Estimated by a model fitted to DFT

## hexagonal La2O3 in P-3m1, B on La's site next to P on La's site
surrogate HSE06 results
remark: shallow levels aren't counted
transition level for 0/-2 relative to the VBM: 4.35 eV

## α-Al2O3, nearest-neighbor pair of a N atom at an interstitial site and Ga in place of one Al atom
ML-HSE06 results
charge-conserving binding energy for Ga_Al(0) + N_i(+2) → Ga_Al–N_i(+2): 0.17 eV

## rhombohedral LiTaO3, Sb in interstitial configuration with charge +5
ML-estimated HSE06 results
energy barrier for diffusion (excluding formation): 3.38 eV

## wurtzite BeO, +3 state of interstitially diffusing Mo
estimated HSE06 results
hopping barrier for long-range diffusion: 2.42 eV

## β-Ga2O3 in C2/m, boron atom occupying a gallium site next to a F_i interstitial
surrogate HSE06 results
remark: shallow levels aren't counted
transition level for 0/-1 relative to the VBM: 1.77 eV

## rutile SnO2, Br_O–V_O pair, q = +3
surrogate HSE06 results
migration enthalpy: 2.21 eV

## CuAu-I ordered InGaAs2 in P-4m2, Al-on-In substitution adjacent to Ca occupying one In site, an ordered alloy
ML-HSE06 results
fixed-charge binding energy (q = -1): 0 eV

## ZnSe in F-43m, Co migration by the interstitial mechanism, zinc-blende, charge 0
surrogate HSE06 results
rate-limiting migration barrier: 0.3 eV

## w-AlN, In_Al-Zn_Al pair
estimated HSE06 results
binding energy with the Fermi level at mid-gap: -0.02 eV

## α-quartz SiO2, P-on-Si substitution immediately neighbouring the H_i defect
ML-HSE06 results
energy lowering upon pairing, P_Si(+1) + H_i(+1) → P_Si–H_i(+2): -1.18 eV

## germanium, one S atom in place of a host Ge atom and Ag on the Ge sublattice on neighbouring sites
ML-estimated HSE06 results
binding energy (Fermi level at the valence band's top): 1.49 eV

## HfO2 in Pca21, carbon hopping via vacancies, polar orthorhombic, on Hf's site, paired with a vacancy of Hf, charge -4
ML-r2SCAN results
energy barrier for diffusion (excluding formation): 2.99 eV